Within ML-r2SCAN, Zn₁₁Y₃ [#71] is found to have a dip position in the reflection spectrum of 438 nm. Ta₃C₂S [#160] was studied in ML-r2SCAN, where its reflectivity for light of wavelength 633 nm equals 64.2 %.